Surrogate-model predictions

estimated r2SCAN+rVV10 run on film of Pt5Se4(001) on Th(111) finished: work of separation W_sep = 2.8 J/m^2
estimated r2SCAN+rVV10 run on film of Hf5Si3(0001) on Nb2AlC(0001) finished: work of separation W_sep = 4.7 J/m^2
estimated r2SCAN+rVV10 run on Os(0001) coating on CaWO4(112) (remark: this method failed a lab check: a work of adhesion's change between two substrates) finished: work of separation W_sep = 0.9 J/m^2
estimated r2SCAN+rVV10 run on film of CrB4(001) on rhombohedral LaAlO3(0001) (remark: this method failed a lab check: work of separation) finished: work of separation W_sep = 1.5 J/m^2
estimated r2SCAN+rVV10 run on film of hexagonal La(0001) on Nb3Se4(10-10) finished: work of separation W_sep = 1.8 J/m^2
estimated r2SCAN+rVV10 run on film of TiSi2(111) (Fddd) on Na2HgO2(001) (remark: this method failed a lab check: work of separation) finished: work of separation W_sep = 0.8 J/m^2
estimated r2SCAN+rVV10 run on Fd-3m PrMg2(110) on Imma BaAg2(112) finished: work of separation W_sep = 1.6 J/m^2
estimated r2SCAN+rVV10 run on film of SrMg2Bi2(0001) on CaCO3(0001) finished: work of separation W_sep = 0.8 J/m^2
estimated r2SCAN+rVV10 run on film of Ni3P(110) on BaF2(110) (remark: this method failed a lab check: work of separation) finished: work of separation W_sep = 0.6 J/m^2
estimated r2SCAN+rVV10 run on Cu(001) coating on Si-terminated CoSi(111) (remark: this method has passed no lab check, and failed one on pairs that react) finished: work of separation W_sep = 3.3 J/m^2
estimated r2SCAN+rVV10 run on film of fcc Co(100) on YOF(0001) (remark: this method failed a lab check: work of separation) finished: work of separation W_sep = 0.4 J/m^2
estimated r2SCAN+rVV10 run on film of ZrSiSe(001) on Nb2B3(010) finished: work of separation W_sep = 2 J/m^2
estimated r2SCAN+rVV10 run on film of SnO2(100) on IrF3(01-12) finished: work of separation W_sep = 1.7 J/m^2
estimated r2SCAN+rVV10 run on film of YbIn(100) on ScAl3(110) finished: work of separation W_sep = 2.1 J/m^2
estimated r2SCAN+rVV10 run on La(001) coating on layered boron nitride-type BN(0001) (remark: this method failed its lab check) finished: work of separation W_sep = 0.3 J/m^2
estimated r2SCAN+rVV10 run on film of Ru(10-10) on Sn(110) finished: work of separation W_sep = 3.5 J/m^2
estimated r2SCAN+rVV10 run on Fm-3m PtIn2(111) on I4/mmm NbPd3(001) finished: work of separation W_sep = 2.8 J/m^2
estimated r2SCAN+rVV10 run on film of Ti2O3(0001) on MgMoN2(0001) (remark: this method failed a lab check: work of separation) finished: work of separation W_sep = 1.4 J/m^2
estimated r2SCAN+rVV10 run on film of K(100) on Co2B(101) finished: work of separation W_sep = 1.3 J/m^2
estimated r2SCAN+rVV10 run on film of Co2FeAl(111) on Fe(110) finished: work of separation W_sep = 4.9 J/m^2
estimated r2SCAN+rVV10 run on film of CuAu(101) on TiSi(210) finished: work of separation W_sep = 2.6 J/m^2
estimated r2SCAN+rVV10 run on film of Mo3Ge(100) on TbMg(100) finished: work of separation W_sep = 3.1 J/m^2
estimated r2SCAN+rVV10 run on Pm-3m YZn(110) on Fm-3m Cu(100) finished: work of separation W_sep = 2.9 J/m^2
estimated r2SCAN+rVV10 run on Fm-3m Xe(110) on Fm-3m SrSe(100) finished: work of separation W_sep = 0.1 J/m^2
estimated r2SCAN+rVV10 run on K(110) coating on HfSi(111) (remark: this method has passed no lab check, and failed one on pairs that react) finished: work of separation W_sep = 0.9 J/m^2
estimated r2SCAN+rVV10 run on film of TiNiSn(110) on Na2S5(110) finished: work of separation W_sep = 2.2 J/m^2
estimated r2SCAN+rVV10 run on Fm-3m ZrN(100) on Fddd RuGa2(001) (remark: this method failed a lab check: work of separation) finished: work of separation W_sep = 2.2 J/m^2
estimated r2SCAN+rVV10 run on film of TiAl(101) on BaZnF4(110) (remark: this method failed a lab check: work of separation) finished: work of separation W_sep = 1.4 J/m^2
estimated r2SCAN+rVV10 run on film of Sr3SnO(100) on FeCo(110) finished: work of separation W_sep = 2.1 J/m^2
estimated r2SCAN+rVV10 run on Fm-3m Cu(111) on Fm-3m YP(100) finished: work of separation W_sep = 1.7 J/m^2
estimated r2SCAN+rVV10 run on Ce(111) on W2B(101) (CuAl2 structure) (remark: this method has passed no lab check, and failed one on pairs that react) finished: work of separation W_sep = 4 J/m^2
estimated r2SCAN+rVV10 run on film of Ba2ZnAs2(010) on cubic SrZrO3(100) finished: work of separation W_sep = 0.8 J/m^2